# ML estimates (not first-principles results)

We ran ML-r²SCAN on Ho4AsTe3 (I4/mmm) and found that its A^U is 2.0.
We ran ML-r2SCAN+rVV10 on monoclinic C12H10N2RhO4 (C2/c) and found that its A^U is 6.
When tetragonal Ca5In2Al (I4/mcm) is calculated with ML-r²SCAN, the A^U is 1.4.
When monoclinic Zn3Ti2Fe3 (C2) is calculated with ML-r²SCAN, the A^U is 2.4.
We ran ML-r²SCAN on tetragonal WCrIr6 (P4/mmm) and found that its A^U is 0.21.
We ran ML-r2SCAN+rVV10 on monoclinic Mn2SnSe6 (C2/m) and found that its A^U is 4.
When monoclinic SbPbO4 (C2/m) is calculated with ML-r²SCAN, the A^U is 1.5.
When rhombohedral Zr3PtC (R3m) is calculated with ML-r²SCAN, the A^U is 0.27.
We ran ML-r²SCAN on tetragonal CePt2Si (I41/amd) and found that its A^U is 0.7.
We ran ML-r²SCAN on tetragonal Mg4NiAg3 (P4/mmm) and found that its A^U is 3.
When orthorhombic Y3Rh4Zn2 (Amm2) is calculated with ML-r²SCAN, the A^U is 0.5.
We ran ML-r2SCAN+rVV10 on CdAlBS4 (I-4) and found that its A^U is 1.1.
When trigonal CaFeSbO6 (P312) is calculated with ML-r2SCAN+U, the A^U is 0.8.
We ran ML-r²SCAN on monoclinic Cu2Ni6Ir2Pt2W (P2) and found that its A^U is 0.5.
We ran ML-r²SCAN on tetragonal SrMgAuSn2 (I-4m2) and found that its A^U is 0.20.
We ran ML-r²SCAN on orthorhombic Ba2Ni3Ge3Sb (Ibam) and found that its A^U is 0.8.